formula  theory  remark  n-type SBH [eV]
Pm-3m YPd3(111) on P63/mmc MoS2(0001)  ML-r2SCAN+rVV10 with HSE06 band edges  this method failed a lab check  0.48
Bi2GeTe4(0001) (R-3m) with an Au(111) (Fm-3m) overlayer  ML-r2SCAN+rVV10 with HSE06 band edges  this method failed a lab check  -0.37